Estimates, from a fitted model

Columns: ML-estimated Debye characteristic temperature [K]; ML-estimated thermal conductivity [W/mK]
intermetallic BaAlAu = 179, 7.2
Ba0.42Ni4Sb11.46Sn0.54 = 262, 11.8
strontium iron antimonide (SrFe2Sb2) = 213, 2.16
intermetallic YCdGa = 325, 2.67
YNbSn2Pd2 = 302, 3.23
intermetallic Fe3In8 = 273, 2.53
CuGeTe2 = 213, 3.81
Ta7.5Ni1.5P4 = 354, 10.4
hexagonal tantalum indium sulfide (TaInS2) [P63/mmc] = 205, 10.1
nickel palladium vanadium selenide (Ni0.799Pd0.051V2Se4) = 266, 2.32
intermetallic CaPdBi = 197, 16.9
Li0.94FeAsPt0.06 = 302, 4.52
lutetium copper phosphide (LuCuP2) = 303, 23.1
TaGeS2 [P63/mmc] = 271, 17.0
dysprosium zirconium oxide (Dy2Zr2O7) = 517, 1.94
intermetallic La5AgSn3 = 180, 0.96
nickel tantalum sulfide (NiTaS3) = 264, 3.13
lanthanum chromium silicide (LaCrSi3) = 366, 5.7
samarium aluminum arsenide (SmAl8As4) = 330, 10.6
intermetallic Ce8Tl10Zn = 155, 2.05
SbTe3 = 151, 6.2
lanthanum dysprosium zinc oxide (LaDyZnO4) = 390, 2.42
TaFe1.23Te2.25Se0.75 = 185, 1.85
gadolinium iron silicide (GdFe9Si4) = 478, 9.8
barium copper tin oxide (BaCu2SnO4) = 300, 2.42
CeGe3Mo = 264, 3.21
neodymium strontium phosphide (NdSr2P2) = 267, 7.6
LiCu3Ru4O12 = 516, 7.4
YInSSeO = 245, 2.26
Ti0.64Zr0.36B0.97O0.01 = 739, 41.6
monoclinic Ca0.9Ba0.1TiGeO5 [P21/c] = 491, 2.59
YCu2Bi2S2O4 = 259, 1.43